ML-r2SCAN meta-GGA gives the (11-20) facet of cadmium sulphide (space group P6$_{3}$mc, #186) (from the bulk band edges) an ionization energy of 6.30 eV.
ML-r2SCAN meta-GGA gives the (010) facet of GaHo$_{3}$S$_{6}$ (space group Cmc2$_{1}$, #36) (from the bulk band edges) (remark: 4f levels left out) an ionization energy of 7.19 eV.
ML-r2SCAN+rVV10 predicts that the (1-10) facet of NdRb$_{3}$P$_{2}$S$_{8}$ (space group P-1, #2) (from the bulk band edges) (remark: 4f levels left out) has an ionization energy of 4.94 eV.
ML-HSE06 hybrid DFT predicts that the (11-2) facet of Fe$_{7}$Sb$_{10}$O$_{18}$Cl$_{8}$ (space group P-1, #2) (from the bulk band edges) has an ionization energy of 5.47 eV.
ML-HSE06 hybrid DFT gives the (001) facet of BiSrS$_{2}$F (space group P4/nmm, #129) (from the bulk band edges) an ionization energy of 5.56 eV.
ML-r2SCAN+rVV10 predicts that the (210) facet of gallium(III) selenide (space group Pnma, #62) (from the bulk band edges) has an ionization energy of 6.04 eV.
ML-r2SCAN meta-GGA gives the (10-10) surface of MgNi3O4 (space group P63mc) (from the bulk band edges) an ionization energy of 5.21 eV.
ML-HSE06 hybrid DFT predicts that the (10-1) surface of B3Si2Te8Br (space group C2/c) (from the bulk band edges) has an ionization energy of 5.59 eV.
ML-HSE06 hybrid DFT gives the (100) facet of Ge$_{7}$Te$_{8}$Se$_{8}$ (space group Pna2$_{1}$, #33) (from the bulk band edges) an ionization energy of 5.68 eV.
ML-r2SCAN meta-GGA gives the (112) facet of TaCu$_{2}$AgSe$_{4}$ (space group P-42m, #111) (from the bulk band edges) an ionization energy of 5.10 eV.
ML-HSE06 hybrid DFT predicts that the (101) facet of Lu$_{2}$Ca$_{4}$Se$_{2}$S$_{5}$ (space group P4/mbm, #127) (from the bulk band edges) has an ionization energy of 5.55 eV.
ML-HSE06 hybrid DFT predicts that the (102) facet of ZnCdMg$_{2}$S$_{4}$ (space group I-42m, #121) (from the bulk band edges) has an ionization energy of 6.99 eV.
ML-r2SCAN+rVV10 gives the (10-12) facet of CdGe$_{5}$Te$_{6}$ (space group P3m1, #156) (from the bulk band edges) an ionization energy of 4.71 eV.
ML-HSE06 hybrid DFT gives the (101) facet of antimony(III) chloride (space group Pnma, #62) (from the bulk band edges) an ionization energy of 7.98 eV.
ML-r2SCAN meta-GGA predicts that the (110) facet of zinc-blende aluminum nitride (from the bulk band edges) has an ionization energy of 6.38 eV.
ML-HSE06 hybrid DFT gives the (171) surface of Mg3O2S (space group Cmcm) (from the bulk band edges) an ionization energy of 5.60 eV.
ML-r2SCAN+rVV10 predicts that the (01-15) facet of AlSi$_{2}$P (space group R3m, #160) (from the bulk band edges) has an ionization energy of 5.34 eV.
ML-r2SCAN+U gives the (010) facet of Os$_{2}$Y$_{2}$O$_{7}$ (space group P-1, #2) (from the bulk band edges) an ionization energy of 4.64 eV.
ML-HSE06 hybrid DFT predicts that the (100) facet of V$_{3}$InO$_{9}$ (space group C2/c, #15) (from the bulk band edges) has an ionization energy of 9.32 eV.
ML-r2SCAN meta-GGA predicts that the (21-31) facet of BaTi$_{4}$V$_{6}$O$_{24}$ (space group R-3, #148) (from the bulk band edges) has an ionization energy of 8.25 eV.
ML-r2SCAN meta-GGA gives the (1110) facet of CdBe$_{4}$S$_{5}$ (space group I-4m2, #119) (from the bulk band edges) an ionization energy of 6.12 eV.
ML-r2SCAN meta-GGA gives the (10-11) facet of barium nickel vanadate (space group R-3m, #166) (from the bulk band edges) an ionization energy of 5.63 eV.
ML-HSE06 hybrid DFT predicts that the (110) facet of silica (space group Pnnm, #58) (from the bulk band edges) has an ionization energy of 10.76 eV.
ML-HSE06 hybrid DFT gives the (10-1) facet of Ra$_{5}$P$_{8}$ (space group C2/m, #12) (from the bulk band edges) an ionization energy of 3.58 eV.
ML-r2SCAN meta-GGA predicts that the (001) facet of indium fluoride (space group Pnma, #62) (from the bulk band edges) has an ionization energy of 10.87 eV.
ML-HSE06 hybrid DFT gives the (010) facet of MoHfO$_{4}$ (space group C2/m, #12) (from the bulk band edges) an ionization energy of 6.56 eV.
ML-r2SCAN+rVV10 gives the (01-12) facet of Zr$_{4}$LuLa$_{3}$O$_{14}$ (space group R-3m, #166) (from the bulk band edges) an ionization energy of 5.50 eV.
ML-r2SCAN+U predicts that the (10-1) facet of PtCoNd$_{2}$O$_{6}$ (space group P2$_{1}$/c, #14) (from the bulk band edges) (remark: 4f levels left out) has an ionization energy of 5.25 eV.
ML-HSE06 hybrid DFT gives the (100) surface of Cs2PtCl6 (space group Fm-3m) (from the bulk band edges) an ionization energy of 6.57 eV.
ML-r2SCAN meta-GGA predicts that the (11-20) surface of K4CdAsP (space group R3m) (from the bulk band edges) has an ionization energy of 2.26 eV.
ML-HSE06 hybrid DFT gives the (011) facet of CdGaCsTe$_{3}$ (space group Cmcm, #63) (from the bulk band edges) an ionization energy of 5.07 eV.
ML-HSE06 hybrid DFT predicts that the (11-20) facet of MoTiSrO$_{6}$ (space group P312, #149) (from the bulk band edges) has an ionization energy of 8.30 eV.